Machine-learning estimates, not calculations

Formula & Symmetry & System & Functional & Remark & Result \\
\hline
low quartz (SiO2) & - & nearest-neighbor pair of Na replacing a Si atom and Ge replacing a Si atom & ML-estimated HSE06 & shallow levels aren't counted & energy of the +1/0 transition above the valence band top 1.46 eV \\
β-Ga2O3 & C2/m & complex of a C_O substitution and a F_i interstitial & estimated HSE06 & shallow levels aren't counted & ε(+3/+1) − E_V 2.48 eV \\
monoclinic HfO2 & - & complex of Lu substituting for Hf and a N_O substitution & surrogate HSE06 & shallow levels aren't counted & position of the +5/+4 level above the VBM 0.33 eV \\
4H-SiC & - & Sc on C's site next to interstitial F & ML-predicted HSE06 & shallow levels aren't counted & position of the +3/+2 level above the VBM 0.11 eV \\
wurtzite GaN & - & La_Ga-Mg_Ga pair & ML-estimated HSE06 & shallow levels aren't counted & thermodynamic 0/-1 level above the valence band 0.8 eV \\
theta-Al2O3 & - & Cd-on-Al substitution next to the B-on-Al substitution & ML-predicted HSE06 & shallow levels aren't counted & (0/-1) level measured from the valence band maximum 1.33 eV \\
wurtzite AlN & - & nearest-neighbor pair of a Cr_i interstitial and a Zr_Al substitution & surrogate HSE06 & shallow levels aren't counted & transition level for +2/+1 relative to the VBM 2.89 eV \\
zinc-blende GaAs & F-43m & Al on Ga's site next to O on As's site & estimated HSE06 & shallow levels aren't counted & E(+1/-1) − E_VBM 0.89 eV \\